Estimated by a model fitted to DFT

At the estimated HSE06 hybrid DFT level, P on Hf's site next to interstitial K in monoclinic HfO2 (P21/c) shows a pairing energy (P_Hf (q = +1) + Kᵢ (q = +1) -> (P_Hf–Kᵢ) (q = +2), energy cost of separating the pair) of 0.52 eV.
According to ML-predicted HSE06 hybrid DFT, a chlorine interstitial neighboring a lithium interstitial in wurtzite beryllia (P6₃mc) has a pairing energy (Clᵢ (q = 0) + Liᵢ (q = +1) -> (Clᵢ–Liᵢ) (q = +1), energy cost of separating the pair) of 0.43 eV.
According to ML-estimated HSE06 hybrid DFT, a sodium interstitial neighboring a silicon self-interstitial in zinc-blende SiGe (chemically ordered alloy) has a pairing energy (neutral defects, energy cost of separating the pair) of 0.57 eV.
According to ML-HSE06 hybrid DFT, substitutional arsenic neighboring a copper interstitial in germanium (Ge) has a pairing energy (neutral defects, energy cost of separating the pair) of 0.1 eV.
According to ML-estimated HSE06 hybrid DFT, an iron dopant on a silicon site neighboring a niobium dopant on a silicon site in β-silicon nitride (P6₃/m) has a pairing energy (Fe_Si (q = -1) + Nb_Si (q = +1) -> (Fe_Si–Nb_Si) (q = 0), energy cost of separating the pair) of 0.91 eV.
According to ML-predicted HSE06 hybrid DFT, a cadmium dopant on a tungsten site neighboring a cadmium dopant on a tungsten site in 2H-tungsten disulphide has a pairing energy (neutral defects, energy cost of separating the pair) of 1.03 eV.
According to ML-HSE06 hybrid DFT, a chlorine interstitial neighboring a sodium interstitial in silicon (Si) has a pairing energy (Clᵢ (q = 0) + Naᵢ (q = +1) -> (Clᵢ–Naᵢ) (q = +1), energy cost of separating the pair) of 0.31 eV.
According to surrogate HSE06 hybrid DFT, a sodium dopant on a zinc site neighboring an yttrium dopant on a zinc site in zinc(II) oxide (ZnO) has a pairing energy (Fermi energy at mid-gap, energy cost of separating the pair) of 0.5 eV.
According to ML-estimated HSE06 hybrid DFT, Y on Si's site next to interstitial H in α-quartz SiO2 (P3221) has a pairing energy (neutral defects, energy cost of separating the pair) of 5.91 eV.
At the estimated HSE06 hybrid DFT level, an aluminum dopant on a boron site neighboring a rhenium dopant on a boron site in h-boron nitride (P6₃/mmc) shows a pairing energy (Fermi energy at mid-gap, energy cost of separating the pair) of 0.44 eV.
At the ML-HSE06 hybrid DFT level, a niobium dopant on a silicon site neighboring an oxygen dopant on a carbon site in 4H-silicon carbide shows a pairing energy (neutral defects, energy cost of separating the pair) of 1.94 eV.
According to ML-HSE06 hybrid DFT, substitutional gold neighboring substitutional gold in cubic diamond (carbon) has a pairing energy (Au_C (q = -1) + Au_C (q = 0) -> (Au_C–Au_C) (q = -1), energy cost of separating the pair) of 5.14 eV.
According to surrogate HSE06 hybrid DFT, Be on Hf's site next to Ca on Zr's site in HfZrO4 (Pc) (an ordered alloy) has a pairing energy (neutral defects, energy cost of separating the pair) of 1.78 eV.
According to surrogate HSE06 hybrid DFT, a tin dopant on a gallium site neighboring a manganese interstitial in gallium(III) nitride (GaN) has a pairing energy (Fermi energy at mid-gap, energy cost of separating the pair) of -0.56 eV.
According to estimated HSE06 hybrid DFT, Ag on Ga's site next to O on As's site in zinc-blende GaAs (F-43m) has a pairing energy (Fermi energy at the conduction band edge, energy cost of separating the pair) of 0.76 eV.
According to surrogate HSE06 hybrid DFT, Li on Mo's site next to P on S's site in 2H-MoS2 (P63/mmc) has a pairing energy (Li_Mo (q = 0) + P_S (q = -1) + h⁺ -> (Li_Mo–P_S) (q = 0), energy cost of separating the pair) of 1.43 eV.
At the ML-predicted HSE06 hybrid DFT level, a lutetium dopant on an aluminum site neighboring a strontium dopant on a lanthanum site in rhombohedral LAO shows a pairing energy (neutral defects, energy cost of separating the pair) of 0.35 eV.
According to estimated HSE06 hybrid DFT, a gallium dopant on an aluminum site neighboring a strontium dopant on an aluminum site in alpha-aluminum oxide (R3̄c) has a pairing energy (Ga_Al (q = 0) + Sr_Al (q = +1) -> (Ga_Al–Sr_Al) (q = +1), energy cost of separating the pair) of 0.17 eV.
At the estimated HSE06 hybrid DFT level, a tin dopant on a titanium site neighboring a tellurium dopant on an oxygen site in rutile titania (P4₂/mnm) shows a pairing energy (Sn_Ti (q = 0) + Te_O (q = 0) -> (Sn_Ti–Te_O) (q = 0), energy cost of separating the pair) of -0.06 eV.
According to ML-predicted HSE06 hybrid DFT, an arsenic dopant on an indium site neighboring a vacancy on the indium sublattice in bixbyite indium(III) oxide (Ia3̄) has a pairing energy (As_In (q = +2) + V_In (q = +1) -> (As_In–V_In) (q = +3), energy cost of separating the pair) of 0.51 eV.
According to estimated HSE06 hybrid DFT, Sc on Al's site next to Y on Al's site in wurtzite AlN (P63mc) has a pairing energy (Sc_Al (q = 0) + Y_Al (q = 0) -> (Sc_Al–Y_Al) (q = 0), energy cost of separating the pair) of -0.06 eV.
According to ML-estimated HSE06 hybrid DFT, a vacancy on the oxygen sublattice neighboring a copper interstitial in A-type lanthana has a pairing energy (Fermi energy at the conduction band edge, energy cost of separating the pair) of 0.93 eV.
At the surrogate HSE06 hybrid DFT level, a carbon dopant on a gallium site neighboring a carbon dopant on an oxygen site in beta-gallium(III) oxide (C2/m) shows a pairing energy (C_Ga (q = +1) + C_O (q = +4) -> (C_Ga–C_O) (q = +5), energy cost of separating the pair) of 1.44 eV.
At the surrogate HSE06 hybrid DFT level, Ti on Zn's site next to W on Zn's site in zinc-blende ZnS (F-43m) shows a pairing energy (Fermi energy at the valence band edge, energy cost of separating the pair) of -1.6 eV.